Estimates, from a fitted model

Update: LiClO₃ ML-estimated characteristic Debye temperature is 370 K.
# ML-estimated Debye temperature of Nb3Co6Ge3H2C3: 465 kelvin
Short answer: ML-estimated θ_D of Ta₂GeC is 364 kelvins.
Ce₃Dy₂O₉ (cerium dysprosium oxide) has an ML-estimated Debye temperature θ_D of 481 kelvins.
In₂Ni₃Se₆ (indium nickel selenide) is associated with an ML-estimated Debye temperature of 171 K.
Key facts about V0.63P0.37
• ML-estimated Debye temperature θ_D: 433 kelvin
The ML-estimated θ_D of the Sm-Cd-Cu compound SmCdCu₄ is roughly 300 kelvin.
Similarly, the ML-estimated Debye temperature of SrGeBr₆ is 110 K.